Estimated by a model fitted to DFT

Compound, Theory, Remark, Ideal work of separation [J/m²]
I4/mmm TiAl3(001) on Pm-3m BaSnO3(100), surrogate r2SCAN+rVV10, this method failed a lab check: work of separation, 2.5
cubic ZrO₂ (110) deposited on ZnSiN₂ (010), surrogate r2SCAN+rVV10, -, 1.7